CsRb2BiBr6 in #14 / ML-r2SCAN+rVV10 / electron effective mass: 1.6 mₑ
RuOF in #84 / ML-r²SCAN / electron effective mass: 7 mₑ
LiCa5Sb3Te2O2 in #5 / ML-HSE06 with spin-orbit coupling where it matters, over all directions / electron effective mass: 0.3 mₑ
ordered CsBr0.2Cl0.8 in #87 / ML-r2SCAN+rVV10 / electron effective mass: 0.4 mₑ
SrCoSiO5 in #15 / ML-r2SCAN+U / electron effective mass: 2.3 mₑ
Fe5Co3Cu7O17 in #59 / ML-r2SCAN+U / electron effective mass: 6 mₑ
Al8Cr3O15 in #10 / ML-r2SCAN+U / electron effective mass: 5 mₑ
KLiCaCl4 in #74 / ML-r2SCAN+rVV10 / electron effective mass: 0.6 mₑ
Sr4Nb2Ga6Co2O21 in P21/m, carriers: electrons / ML-HSE06 with spin-orbit coupling where it matters, over all directions / electron effective mass: 4 mₑ
Rb4Hf2B7N7F12 in #143 / ML-r²SCAN / electron effective mass: 1.6 mₑ
Se23H16O in #2 / ML-r2SCAN+rVV10 / electron effective mass: 1.8 mₑ
Cs2Ba3Mo3Re2O20 in #122 / ML-r²SCAN / electron effective mass: 13 mₑ
La3AgSnS7 in #173 / ML-r²SCAN / electron effective mass: 1.4 mₑ
Mn4Tl2ZnSn2O16 in #11 / ML-r2SCAN+U / electron effective mass: 0.8 mₑ
argyrodite Li6O(PO4)Cl / ML-r²SCAN / electron effective mass: 0.6 mₑ
UZnAs4I4 in R-3m / ML-HSE06 with spin-orbit coupling where it matters, over all directions / electron effective mass: 1.9 mₑ